Machine-learning estimates, not calculations

Pm-3m CsAu(110) on Cmc21 Ag2GeS3(010)
functional: estimated r²SCAN+rVV10
interfacial work of separation: 0.68 J/m2

Na (110) coating on rutile-structured SiO₂ (110)
functional: estimated r²SCAN+rVV10
remark: this method failed a lab check: a work of adhesion's change between two substrates
interfacial work of separation: 0.97 J/m2

HoRh (110) on top of ScNiSb (110)
functional: estimated r²SCAN+rVV10
remark: this method failed a lab check: work of separation
interfacial work of separation: 2.55 J/m2

P6/mmm ThIr5(11-21) on Cmcm Nb2B3(010)
functional: estimated r²SCAN+rVV10
interfacial work of separation: 4.98 J/m2

TiO₂ (101) (P4₂/mnm) on top of WSe₂ (0001)
functional: estimated r²SCAN+rVV10
interfacial work of separation: 0.34 J/m2

LiPb (011̄2) on top of CaB₂O₄ (001)
functional: estimated r²SCAN+rVV10
remark: this method failed a lab check: work of separation
interfacial work of separation: 0.43 J/m2

TiSe₂ (0001) on top of ZrTe (112̄0)
functional: estimated r²SCAN+rVV10
interfacial work of separation: 0.86 J/m2

Sc₂C (0001) on top of ScSi (111)
functional: estimated r²SCAN+rVV10
interfacial work of separation: 2.33 J/m2

Fe (110) coating on LaGaO₃ (100)
functional: estimated r²SCAN+rVV10
remark: this method failed a lab check: a work of adhesion's change between two substrates
interfacial work of separation: 1.83 J/m2

P63/mmc Er(0001) on P4/mmm TaRu(101)
functional: estimated r²SCAN+rVV10
interfacial work of separation: 3.59 J/m2

Ti₃InN (100) on top of ScAl₃ (110)
functional: estimated r²SCAN+rVV10
interfacial work of separation: 2.95 J/m2

Pd₂Si (0001) on top of CdCl₂ (0001)
functional: estimated r²SCAN+rVV10
remark: this method failed a lab check: work of separation
interfacial work of separation: 0.46 J/m2

Zr(0001) on Ni2B(112) (CuAl2 structure)
functional: estimated r²SCAN+rVV10
remark: this method has passed no lab check, and failed one on pairs that react
interfacial work of separation: 4.84 J/m2

Ni (100) on top of Ti₂AlN (0001)
functional: estimated r²SCAN+rVV10
interfacial work of separation: 5.53 J/m2

AlB₂ (101̄1) on top of Sr₂TiO₄ (001)
functional: estimated r²SCAN+rVV10
remark: this method failed a lab check: work of separation
interfacial work of separation: 1.12 J/m2

ScNi₂ (110) on top of Nb₄O₅ (100)
functional: estimated r²SCAN+rVV10
interfacial work of separation: 4.23 J/m2

K (110) coating on baddeleyite-structured HfO₂ (1̄11)
functional: estimated r²SCAN+rVV10
remark: this method failed a lab check: a work of adhesion's change between two substrates
interfacial work of separation: 0.64 J/m2

Fm-3m Rh(110) on Cmcm FeAl6(100)
functional: estimated r²SCAN+rVV10
interfacial work of separation: 5.17 J/m2

P4/mmm FePt(101) on P6/mmm LaCu2(10-11)
functional: estimated r²SCAN+rVV10
interfacial work of separation: 3.04 J/m2

NaCl (100) on top of NaHoS₂ (101̄4)
functional: estimated r²SCAN+rVV10
interfacial work of separation: 0.74 J/m2

ZrN (100) on top of KAs (001)
functional: estimated r²SCAN+rVV10
remark: this method failed a lab check: work of separation
interfacial work of separation: 0.49 J/m2

Cd (0001) coating on WSi₂ (101)
functional: estimated r²SCAN+rVV10
remark: this method has passed no lab check, and failed one on pairs that react
interfacial work of separation: 1.51 J/m2

Cmcm TiSi2(021) on Pm-3m PrHg(110)
functional: estimated r²SCAN+rVV10
interfacial work of separation: 2.17 J/m2

In (101) on top of CaH₂ (001)
functional: estimated r²SCAN+rVV10
remark: this method failed a lab check: work of separation
interfacial work of separation: 0.67 J/m2